# Machine-learning estimates (not calculations)

[ML-r²SCAN+U] Ge2O4Y (space group Pm): m_h* = 1.58 m_0
[ML-r²SCAN+rVV10] BaBe3Mg8Te12 (space group P1): estimated band gap = 2.65 eV
[ML-r2SCAN meta-GGA] LiY2VO6 (space group P-6m2): ε(0) = 16.5
[ML-HSE06 + spin-orbit coupling] interface of ZnS1−xSex (x = 0.375) with ZnS grown on Zn0.5625Mg0.4375S0.625Se0.375(001) (remark: this method failed a lab check): conduction band offset of ZnS with respect to ZnS0.625Se0.375 = 0.05 eV
[ML-r²SCAN with HSE06's shift] non-crystalline Si0.6Mg0.2B0.16Zn0.04O1.68 (remark: a learned potential made the glass; this method failed a lab check): estimated E_Tauc = 6.18 eV
[ML-PBEsol+U] Al5Fe3O12 (space group C2/m) (remark: without LO-TO splitting): highest phonon wavenumber at q = 0 (without LO–TO splitting) = 837 1/cm
[ML-r2SCAN meta-GGA] CaO3Te (space group Pnnm), (100)-oriented surface: IP = 5.94 eV
[ML-r²SCAN+U] Sr2MgZnS4O16 (space group R-3), at 300 K: phonon thermal conductivity of the isotopically pure crystal = 1.42 W/(m K)
[ML-HSE06 hybrid DFT] Lu4Sc4GaB7O24 (space group P-1): electronic dielectric constant = 3.42
[ML-r²SCAN+rVV10] non-crystalline S0.59Ge0.22Se0.19 (remark: a learned potential made the glass): elastic modulus = 11.7 GPa
[ML-r²SCAN+rVV10] C13H18N4O2 (space group P-1): average electron effective mass = 6.9 m_0
[ML-r2SCAN meta-GGA] non-crystalline Sb0.49Te0.3Ge0.21 (remark: a learned potential made the glass): static relative permittivity = 41.4
[ML-r²SCAN+rVV10] As3MoNb3Te8 (space group P6_3/mmc): ΔH_f = -0.38 eV/atom
[ML-r2SCAN meta-GGA] zirconium in hexagonal close-packed cobalt at 850 K: grain-boundary segregation free energy ΔG_seg = -0.88 eV
[ML-r²SCAN with HSE06 band edges] CdCu2S2Se2Sn (space group C2), H interstitial (H(i)), at the chemical potential limit most favorable to the defect (remark: further charges may be stable): E_form (E_F at midgap) = 1.29 eV
[ML-r²SCAN+U and HSE06] Mg3Mo2O11Se (space group C2/m): electronic dielectric constant = 3.41